Approximate values: calculated results with some random noise added.

Turning to C on N's site next to Ti on Si's site in β-Si3N4 (P63/m), the approximate r²SCAN E_rel (lowest found at r = 3.3 Å, q = -1, zero at the nearest pair) amounts to about -0.20 eV.
The approximate HSE functional places the migration energy in the (0 0 1) plane for N migration by the interstitial mechanism in WSe2 (P63/mmc, bulk 2H, charge -1) at 2.80 eV.
Density functional theory with approximate HSE06 + SOC puts the valence-band edge of In₀.₄₃₇₅Ga₀.₅₆₂₅Sb above that of InAs for the junction between Ga₀.₅₆₂₅In₀.₄₃₇₅Sb and InAs, strained to InAs (110) at about 0.93 eV.
The short answer is that the approximate r2SCAN (VASP, relaxed) ΦBn shift for the tin impurity occupying silicon site 1 in plane 4, surrounded by 4 Si, at an amorphous Pt₀.₅₀Si₀.₅₀ contact on silicon (sample 3) is about 0.07 eV.
We report the approximate r²SCAN ε(0/2+) − Ev for an interstitial H atom next to an interstitial H atom (Hᵢ–Hᵢ) in alpha-Al₂O₃ (R-3c) as about 3.5 eV.
Approximate HSE pairing energy for neutral defects (positive = bound) for Al on Zr's site next to Sc on Zr's site in monoclinic ZrO2 (P21/c) (remark: the host may rearrange around Al_Zr–Sc_Zr(0)): about 1.60 eV.
For O on P's site next to Se on P's site in zinc-blende InP (F-43m) (remark: the host may rearrange around O_P–Se_P(0)), approximate HSE gives the pairing energy for n-type limit, EF = Ec (positive = bound) as 0.76 eV.
Our approximate r2SCAN+rVV10 estimate of the interfacial work of separation for Hf₃Ge(100) [P4₂/n] on a LaPb₃(100) [Pm-3m] substrate is 1.98 J m⁻².
With approximate r²SCAN, the strongest segregation energy for O in the Co matrix (T = 750 K) is -0.94 eV.
The predicted pairing energy for neutral defects (positive = bound) for an O monovacancy next to an interstitial H atom (V_O–Hᵢ) in zircon-type ZrSiO₄, using approximate HSE, is about 2.42 eV.
For I41md NbAs(001) on P41212 SiO2(001) (remark: this method failed a lab check: a barrier's change between two metals on one substrate), approximate r2SCAN+rVV10 with HSE06 band edges gives the φBp as 4.66 eV.
Q: What is the approximate HSE Ec − ε(0/1+) for Hf-site Al next to Hf-site Zr (Al_Hf–Zr_Hf) in polar orthorhombic HfO₂ (Pca2₁)? A: about 5.80 eV.
For reference, the approximate r²SCAN E_mig for 3D diffusion for diffusion of the C_O-V_O complex in Al₂O₃ (R-3c, corundum, charge state -2) (remark: At the highest saddle the closed shell isn't the lowest electronic state) is 5.55 eV.
The table lists the approximate r²SCAN ΔG_seg (bulk → GB) for La in Al at 400 K as -2.11 eV.
The approximate r2SCAN+rVV10 with HSE06 band edges value of the φBp for SnS₂ monolayer on a Bi(01-12) electrode (remark: this method failed a lab check: a barrier's change between two contacts, against spectra) is about 2.29 eV.
When diffusion of the Cr_Pt-V_Pt complex in Pt (Fm-3m, fcc) (remark: In r2SCAN the guest polarises the host, so that the supercell has 14 Bohr magnetons at the lowest form, and 8 at the saddle) is treated with approximate r²SCAN, the Eb(sol–vac) (attraction positive) is about 0.09 eV.
